A fitted model's guesses for possibly hypothetical materials.

[ML-r2SCAN meta-GGA] Na3KO2 [Pnma]: electron effective mass m* = 0.38 mₑ
[ML-r2SCAN+U] monoclinic WP4O12 [C2/c, No. 15]: electron effective mass m* = 19.7 mₑ